{"compound": "Pa-3 MgTe2(100) on Pnma SrCaGe(001)", "method": "ML-r2SCAN+rVV10 with HSE06 band edges", "valence band step from SrCaGe to MgTe₂ [eV]": -0.87}
{"compound": "SnS(100)/Y₂Ge₂O₇(001) heterojunction, coincidence cell 2", "method": "ML-r2SCAN+rVV10 with HSE06 band edges", "valence band step from Y₂Ge₂O₇ to SnS [eV]": 3.80}
{"compound": "Ba₂In₂O₅(100)/Ge(110) heterojunction", "method": "ML-r2SCAN+rVV10 with HSE06 band edges", "valence band step from Ge to Ba₂In₂O₅ [eV]": -1.47}
{"compound": "TiS₂(0001)/CdTe(111)B heterojunction", "method": "ML-r2SCAN+rVV10 with HSE06 band edges", "valence band step from CdTe to TiS₂ [eV]": -0.25}
{"compound": "BaS₃(100)/rhombohedral Al₂O₃(0001) heterojunction", "method": "ML-r2SCAN+rVV10 with HSE06 band edges", "valence band step from Al₂O₃ to BaS₃ [eV]": 2.57}
{"compound": "Ge₂ON₂(110)/Si(100) heterojunction, coincidence cell 3", "method": "ML-r2SCAN+rVV10 with HSE06 band edges", "valence band step from Si to Ge₂ON₂ [eV]": -2.71}
{"compound": "R-3m Sr3P2O8(0001) on Fm-3m CaF2(110)", "method": "ML-r2SCAN+rVV10 with HSE06 band edges", "valence band step from CaF₂ to Sr₃P₂O₈ [eV]": 2.65}
{"compound": "Tm₂O₂S(0001)/Ag₂BaSnS₄(010) heterojunction", "method": "ML-r2SCAN+rVV10 with HSE06 band edges", "remark": "4f levels left out", "valence band step from Ag₂BaSnS₄ to Tm₂O₂S [eV]": -1.07}
{"compound": "P42/nmc ZrO2(001) on Pnma GeS(100)", "method": "ML-r2SCAN+rVV10 with HSE06 band edges", "valence band step from GeS to ZrO₂ [eV]": -3.67}
{"compound": "Sr₃P₄(010)/cubic SrZrO₃(100) heterojunction", "method": "ML-r2SCAN+rVV10 with HSE06 band edges", "valence band step from SrZrO₃ to Sr₃P₄ [eV]": 2.75}
{"compound": "Ag₂SiS₃(101̄)/HfGeTe₄(010) heterojunction", "method": "ML-r2SCAN+rVV10 with HSE06 band edges", "valence band step from HfGeTe₄ to Ag₂SiS₃ [eV]": -1.13}
{"compound": "Gd₃GaO₆(110)/rhombohedral Al₂O₃(011̄2) heterojunction", "method": "ML-r2SCAN+rVV10 with HSE06 band edges", "remark": "4f levels left out", "valence band step from Al₂O₃ to Gd₃GaO₆ [eV]": 0.65}